Formula & Method & Remark & Result \\
\hline
Si0.75Ge0.25/Si0.3125Ge0.6875 on Ge(001) & ML-HSE06 + SOC & this method failed a lab check & band offset CBM(Si0.3125Ge0.6875) − CBM(Si0.75Ge0.25) 0.43 eV \\
ZnS0.0625Se0.8125Te0.125/ZnS0.0625Se0.9375 on Zn0.4375Mg0.5625S(110) & ML-HSE06 + SOC & this method failed a lab check & band offset CBM(ZnS0.0625Se0.9375) − CBM(ZnS0.0625Se0.8125Te0.125) -0.03 eV \\
GaAs0.875Sb0.125/InP heterostructure (substrate: InP(110)) & ML-HSE06 + SOC & this method failed a lab check & band offset CBM(InP) − CBM(GaAs0.875Sb0.125) 0.26 eV \\
In0.1875Al0.25Ga0.5625As/Al0.1875Ga0.8125As0.8125P0.1875 heterostructure (substrate: Ge(110)) & ML-HSE06 + SOC & this method failed a lab check & band offset CBM(Al0.1875Ga0.8125As0.8125P0.1875) − CBM(In0.1875Al0.25Ga0.5625As) 0.09 eV \\
In0.625Ga0.375As/Al0.375Ga0.625As0.8125P0.1875 on In0.625Al0.375As(001) & ML-HSE06 + SOC & this method failed a lab check & band offset CBM(Al0.375Ga0.625As0.8125P0.1875) − CBM(In0.625Ga0.375As) 0.69 eV \\
In0.1875Ga0.8125As0.8125Sb0.1875/In0.875Ga0.125P heterostructure (substrate: Si0.1875Ge0.8125(001)) & ML-HSE06 + SOC & this method failed a lab check & band offset CBM(In0.875Ga0.125P) − CBM(In0.1875Ga0.8125As0.8125Sb0.1875) 0.04 eV \\
CdSe/Hg0.625Zn0.0625Cd0.3125Se heterostructure (substrate: GaSb(001)) & ML-HSE06 + SOC & this method failed a lab check & band offset CBM(Hg0.625Zn0.0625Cd0.3125Se) − CBM(CdSe) -0.72 eV \\
In0.375Ga0.625As0.0625Sb0.9375/Al0.25Ga0.75As0.1875Sb0.8125 heterostructure (substrate: InP(001)) & ML-HSE06 + SOC & this method failed a lab check & band offset CBM(Al0.25Ga0.75As0.1875Sb0.8125) − CBM(In0.375Ga0.625As0.0625Sb0.9375) 0.28 eV \\